Compound  Method  Remark  ρ [g/cm³]
melt-quenched amorphous Nb2O5-doped SiO2 (19.8 mol% Nb2O5)  ML-r2SCAN+rVV10  a learned potential made the glass  2.86